a-B₀.₄₄Al₀.₃Si₀.₂₆OxNy (N/(N+O) = 0.19) by ML-r2SCAN with HSE06's shift (remark: a learned potential made the glass; this method failed a lab check) -> predicted Eg (Tauc) 5.78 eV